Values estimated by a neural network for real and hypothetical materials.

According to ML-r2SCAN meta-GGA, an amorphous SiO2/HfO2 gate stack with AlO_x dipole layer (remark: a learned potential made the glass; this method failed a lab check; the HfO2 is largely crystalline) has a threshold shift of 0.200 V.
At the ML-r2SCAN meta-GGA level, the InSn2S3 (112) surface in Immm shows a work function of 4.26 eV.
At the ML-HSE06 with spin–orbit coupling level, the In0.4375Ga0.5625P–Si0.5Ge0.5 heterointerface, (110) orientation, at the in-plane lattice constant of Ge (remark: this method failed a lab check) shows an electron barrier from the first layer into the second of -0.33 eV.
At the ML-r2SCAN meta-GGA level, OsPdAl2 in P4/mmm shows a plasma frequency of 5.04 eV.
According to an ML model of a learned potential, amorphous Mg50Si50 oxynitride with 20% N has a density of 2.74 g/cm³.
At the ML-r2SCAN+rVV10 level, TlAgMnTe2S in P2_1/m shows a plasma frequency of 2.18 eV.
At the ML-r2SCAN+rVV10 level, Cs5In10Sn3Te24 in P-42m shows a predicted band gap of 0.00 eV.
At the ML model of the study of adsorption in HSE06+D4 (starting from r2SCAN+rVV10's structures) level, the CaCd2ZnS4 (113) surface in P-4m2 shows an adsorption energy of S by HSE06+D4 of 0.39 eV.
At the ML-r2SCAN with HSE06 band edges level, IrSi on CdSe(10-10) (remark: this method failed a lab check) shows an electron barrier of 0.05 eV.
According to ML-r2SCAN meta-GGA, the (01-12) surface of ZnMnO3 in R-3 has an ionization energy of 6.40 eV.
At the ML-r2SCAN+rVV10 with HSE06 band edges level, Co(0001) on a CdF2(111) substrate shows an electron barrier of 0.55 eV.
At the ML-r2SCAN meta-GGA level, the CaBe5P4 (110) surface in C2/c shows an ionization energy of 4.43 eV.